Crystal; Symmetry; Method; Electronic polarisability [Å³ per formula unit]
SrSc2O4; Pnma; ML-HSE06; 10
Pb₂PO₄; P1̄; ML-PBEsol+U; 16
Ga₂MgSiAs₄; I4̄2m; ML-r2SCAN; 33
Ca₂SrB₁₂O₂₁; Pm; ML-HSE06; 30
Al₃DyPb₂O₈; Pn3̄m; ML-r2SCAN; 24
Sn2VO4; Fdd2; ML-HSE06; 16
BeMg₂Te₃; Cmc2₁; ML-r²SCAN and r²SCAN+rVV10; 25
CaAu2(SO4)4; C2/m; ML-HSE06; 30
Mn₂RbCsGe₄O₁₂; P3̄; ML-r²SCAN+U and HSE06; 30
Bi₂Pd₄Ti₃Sb₂; I4̄2m; ML-r2SCAN; 49
Zn₆Ba₄Se₅S₅; P4/mmm; ML-r²SCAN and r²SCAN+rVV10; 70
Ni₂Nd₂O₅; C2/c; ML-PBEsol+U; 16